Estimates, from a fitted model

Columns: ML-estimated band gap [eV]; ML-estimated thermal conductivity [W/(m K)]; ML-estimated mean atomic volume [Å^3]; ML-estimated fusion temperature [K]
Mg1 Na2 S8 Sn3: 2.21 1.26 23.3 1001
Ba0.05Sr0.95Li4B2O6: 6.57 2.29 10.36 1388
NdFe0.75In0.25O3: 2.11 3.53 12.25 1915
Ag2SrSiS3.96O0.04: 2.15 0.57 21.7 1253
Gd1 Nd1 O3: 5.33 2.09 14.96 2445
SrB3Pt3O10: 1.98 5.2 11.54 1387
Na2Cd3S4: 2.71 1.70 23.3 1221
As4 Cs2 Ni3 O14: 3.71 2.79 15.11 1435
Si0.15Ge0.85: 0.86 14.3 22.2 1024
Ca2 Hf1 Ir1 S6: 1.30 1.89 20.4 1664
F7 Na1 Zr2 (P2/m): 3.55 5.00 13.85 1038
Cs2Sn0.84In0.16I5.89: 1.21 0.367 44.7 708
Cu1 Sb1 Te2: 0.56 3.47 27.3 771
In0.14Ga0.86As: 1.20 10.2 23.3 1323
V2O2.87N0.13: 0.48 5.1 10.00 1966
Ca2 F2 O9 Ti4: 3.27 2.56 11.73 1803
TaAg0.85O0.15N2: 1.80 3.74 12.54 1711
Mo0.26W0.74S1.85O0.15: 1.97 36.0 17.62 1523
Zn0.3Mg0.7H2Cl2O: 6.68 1.32 15.63 563
ZnInGaS4 (I-4): 3.20 3.21 22.4 1401
Sr0.7Co0.3Cl2O6: 4.58 1.45 14.63 590
Cu2As2PdO7: 2.20 3.40 13.18 991
MgIn2Te4: 1.56 1.36 34.4 1057
O12 Sn5 Tl4: 2.88 3.07 16.53 1310
La1 S3 Sc1: 2.20 1.75 22.4 1845
Sr1.77La0.23FeSbO6 (C2/m): 2.29 3.34 12.78 1863
Br1 Cd1 I1: 3.78 0.82 32.5 772
Ca3 O16 P4 Zn3: 5.90 2.04 11.92 1425
B3 Ba4 O10 Sc1: 5.30 1.84 14.40 1747
FeO3: 1.74 5.6 14.00 441
NdBi(IO4)2: 3.29 0.91 15.49 1158
Ba2LaAg5Te0.24S5.76: 1.96 0.443 23.8 1417